Estimated by a model fitted to DFT

Q: What does ML-HSE06 give for the Nb_Si-P_O pair in α-quartz SiO2?
A: The pair binding energy at total charge +1 is 1.09 eV.

Q: What does estimated HSE06 give for the Fe_i defect paired with the Sb_Si substitutional defect at nearest-neighbour distance in 4H-SiC?
A: The charge-conserving binding energy for Sb_Si(+1) + Fe_i(0) → Sb_Si–Fe_i(+1) is 0.07 eV.

Task: estimate the ML-estimated HSE06 result for an indium atom occupying a gallium site paired with a Ni_Ga substitution in wurtzite GaN.
Answer: binding energy evaluated at the valence band's top 0.02 eV

Q: What does surrogate HSE06 give for Hf occupying one Al site directly beside the Nb-on-Al substitution in wurtzite AlN?
A: The binding energy (positive if they attract) (Fermi level at mid-gap) is -0.47 eV.